Machine-learning estimates, not calculations

[ML-r²SCAN+rVV10] Co(100) [Fm-3m]/HfC(100) [Fm-3m] stack: work of separation (WoS) = 2.99 J/m^2
[ML-r²SCAN+rVV10] HfB₂(10-11) [P6/mmm]/MgB₂(10-10) [P6/mmm] stack: work of separation (WoS) = 4 J/m^2
[ML-r²SCAN+rVV10] IrSi(011) [Pnma]/BaGeO₃(001) [P2₁2₁2₁] stack (remark: this method failed a lab check: work of separation): work of separation (WoS) = 1.43 J/m^2
[ML-r²SCAN+rVV10] Fd-3m LiZn(100) on P63/mmc GaS(0001) (remark: this method failed a lab check: work of separation): work of separation (WoS) = 0.53 J/m^2
[ML-r²SCAN+rVV10] Ti₃B₄(001) [Immm]/AlF₃(11-20) [R-3c] stack (remark: this method failed a lab check: work of separation): work of separation (WoS) = 1.11 J/m^2
[ML-r²SCAN+rVV10] Cu(110) [Fm-3m]/BiAlO₃(11-20) [R3c] stack (remark: this method failed a lab check: work of separation): work of separation (WoS) = 1.42 J/m^2
[ML-r²SCAN+rVV10] LuRh₂(100) [Fd-3m]/SnO(001) [P4/nmm] stack (remark: this method failed a lab check: work of separation): work of separation (WoS) = 1.95 J/m^2
[ML-r²SCAN+rVV10] ZrN(100) [Fm-3m]/ZnSiN₂(100) [Pna2₁] stack (remark: this method failed a lab check: work of separation): work of separation (WoS) = 2.12 J/m^2
[ML-r²SCAN+rVV10] Fm-3m Co(111) on Cmcm YBO3(100) (remark: this method failed a lab check: work of separation): work of separation (WoS) = 1.23 J/m^2
[ML-r²SCAN+rVV10] TaO₂(110) [P4₂/mnm]/Cu₂ZnSiTe₄(110) [I-42m] stack (remark: this method failed a lab check: work of separation): work of separation (WoS) = 0.94 J/m^2
[ML-r²SCAN+rVV10] Fm-3m Rh(111) on P42/nmc ZrO2(101) (remark: this method failed a lab check: work of separation): work of separation (WoS) = 1.59 J/m^2
[ML-r²SCAN+rVV10] LaCu₂(0001) [P6/mmm]/MgAg(110) [Pm-3m] stack: work of separation (WoS) = 2.21 J/m^2
[ML-r²SCAN+rVV10] P-6m2 WC(10-11) on P42/mnm GeO2(110) (remark: this method failed a lab check: work of separation): work of separation (WoS) = 2.11 J/m^2
[ML-r²SCAN+rVV10] Tm(0001) [P6₃/mmc]/CuInS₂(101) [I-42d] stack (remark: this method failed a lab check: work of separation): work of separation (WoS) = 2.94 J/m^2
[ML-r²SCAN+rVV10] CoGa₃(111) [P4₂/mnm]/RuTe₂(111) [Pa-3] stack (remark: this method failed a lab check: work of separation): work of separation (WoS) = 2.02 J/m^2
[ML-r²SCAN+rVV10] MoSi₂(110) [I4/mmm]/Bi₄Te₃(10-14) [R-3m] stack (remark: this method failed a lab check: work of separation): work of separation (WoS) = 1.4 J/m^2
[ML-r²SCAN+rVV10] VH₂(111) [Fm-3m]/GaAs(111)A [F-43m] stack (remark: this method failed a lab check: work of separation): work of separation (WoS) = 0.95 J/m^2
[ML-r²SCAN+rVV10] AuSn(10-11) [P6₃/mmc]/KHgF₃(100) [Pm-3m] stack (remark: this method failed a lab check: work of separation): work of separation (WoS) = 1.9 J/m^2
[ML-r²SCAN+rVV10] CuScO₂(10-10) [P6₃/mmc]/Ga₂AsP(100) [P-4m2] [zincblende (110)] stack: work of separation (WoS) = 0.53 J/m^2
[ML-r²SCAN+rVV10] Cmm2 V2MoO8(010) on P21/c Ca3WO6(010): work of separation (WoS) = 1.76 J/m^2
[ML-r²SCAN+rVV10] TiAl(001) [P4/mmm]/YPd₃(100) [Pm-3m] stack: work of separation (WoS) = 5.39 J/m^2
[ML-r²SCAN+rVV10] Na(110)/Mo-ended Mo₃Si(001) (A15 structure) interface (remark: this method has passed no lab check, and failed one on pairs that react): interfacial cleavage energy = 1.34 J/m^2
[ML-r²SCAN+rVV10] MoO₂(100) [P4₂/mnm]/ZrSi(111) [Cmcm] stack: work of separation (WoS) = 2.14 J/m^2
[ML-r²SCAN+rVV10] FePt(101) [P4/mmm]/TaC(100) [Fm-3m] stack: work of separation (WoS) = 2.34 J/m^2
[ML-r²SCAN+rVV10] Ni(111)/MgCO₃(10−14) (calcite structure) interface (remark: this method failed a lab check: a work of adhesion's change between two substrates): interfacial cleavage energy = 0.66 J/m^2
[ML-r²SCAN+rVV10] Ag(100) [Fm-3m]/SmSI(0001) [R-3m] stack (remark: this method failed a lab check: work of separation): work of separation (WoS) = 0.43 J/m^2
[ML-r²SCAN+rVV10] K(100) [Im-3m]/LaCd(110) [Pm-3m] stack: work of separation (WoS) = 0.54 J/m^2
[ML-r²SCAN+rVV10] UO₃(110) [Pm-3m]/InAs(110) [F-43m] stack: work of separation (WoS) = 0.85 J/m^2
[ML-r²SCAN+rVV10] TbZn(100) [Pm-3m]/W₂C(010) [Pbcn] stack: work of separation (WoS) = 4.16 J/m^2
[ML-r²SCAN+rVV10] MnPd(101) [P4/mmm]/BaSrTi₂O₆(110) [I4mm] [perovskite (100)] stack (remark: this method failed a lab check: work of separation): work of separation (WoS) = 1.61 J/m^2
[ML-r²SCAN+rVV10] Ir(111)/CoSi₂(111) (fluorite structure) interface (remark: this method has passed no lab check, and failed one on pairs that react): interfacial cleavage energy = 4.43 J/m^2
[ML-r²SCAN+rVV10] Zr₂Ni(211) [I4/mcm]/Cs(110) [Im-3m] stack: work of separation (WoS) = 0.74 J/m^2